Surrogate-model predictions

surrogate r2SCAN+rVV10 predicts that hexagonal Hf(0001)/CaFe2O4-type SrIn2O4(100) (remark: this method failed a lab check: work of separation) has a work of separation of 4.51 J/m².